Q: What does ML-r2SCAN and r2SCAN+rVV10 give for orthorhombic BaLu2S4 (Imma, No. 74)?
A: The electronic permittivity is 5.4.

Q: What does ML-HSE06, on the structure from r2SCAN+U give for triclinic Ca3Fe2Hf2O12Si (P-1, No. 2)?
A: The electronic permittivity is 3.7.

Task: estimate the ML-HSE06, on the structure from r2SCAN+D4 result for monoclinic MgP2 (C2/c, No. 15).
Answer: electronic permittivity in HSE06 7.3

Q: What does ML-r²SCAN give for tetragonal GaInLi2Se4 (I-4, No. 82)?
A: The electronic permittivity by r2SCAN is 5.3.

Task: estimate the ML-r2SCAN and r2SCAN+rVV10 result for triclinic As2F12Zn (P-1, No. 2).
Answer: electronic permittivity 2.2

Q: What does ML-r2SCAN+U and HSE06 give for monoclinic CuF4Mn (P2_1/c, No. 14)?
A: The electronic permittivity is 2.6.

Q: What does ML-HSE give for Na2U2SiO8F2 (I41/amd)?
A: The electronic permittivity is 2.8.

Q: What does ML-r2SCAN and r2SCAN+rVV10 give for monoclinic B2CsS7Ta (Cm, No. 8)?
A: The electronic permittivity is 4.7.

Task: estimate the ML-HSE result for cubic As3K2LiO9 (Pn-3, No. 201).
Answer: electronic permittivity 2.7

Q: What does ML-r²SCAN give for monoclinic Ge2HfO6 (Pm, No. 6)?
A: The electronic permittivity by r2SCAN is 3.5.

Task: estimate the ML-r²SCAN result for ScAs6N11 (C2/m).
Answer: electronic permittivity by r2SCAN 5.9

Q: What does ML-r²SCAN give for monoclinic F6LaRb3 (C2/m, No. 12)?
A: The electronic permittivity by r2SCAN is 2.0.

Q: What does ML-r²SCAN give for trigonal Cs2Ga2O7Sb2 (P-3m1, No. 164)?
A: The electronic permittivity is 3.1.

Q: What does ML-r²SCAN give for triclinic Ag3Cu3Mn2Sb4Se12 (P1, No. 1)?
A: The electronic permittivity is 12.

Task: estimate the ML-HSE result for tetragonal Ag5BF8 (I-4, No. 82).
Answer: electronic permittivity 2.8

Task: estimate the ML-HSE result for triclinic GeO8W2 (P1, No. 1).
Answer: electronic permittivity 4.3

Task: estimate the ML-HSE result for La2WO6 (P212121).
Answer: electronic permittivity 4.2

Q: What does ML-HSE give for orthorhombic CuIn2NaTe4 (Pmmn, No. 59)?
A: The electronic permittivity is 7.7.

Task: estimate the ML-r²SCAN result for monoclinic BiNbO6Ti (C2, No. 5).
Answer: electronic permittivity 5.8

Task: estimate the ML-r²SCAN result for orthorhombic Mg2O4Ti (Pmma, No. 51).
Answer: electronic permittivity by r2SCAN 3.9

Task: estimate the ML-HSE06, on the structure from r2SCAN result for CoV2O6 (P21/c).
Answer: electronic permittivity 6.4

Task: estimate the ML-HSE result for monoclinic O6SnTa2 (Cm, No. 8).
Answer: electronic permittivity 5.0

Task: estimate the ML-r²SCAN result for tetragonal Hg3MgTe4 (I-42m, No. 121).
Answer: electronic permittivity by r2SCAN 11

Task: estimate the ML-r²SCAN result for rhombohedral ErKO2 (R-3m, No. 166).
Answer: electronic permittivity by r2SCAN 3.4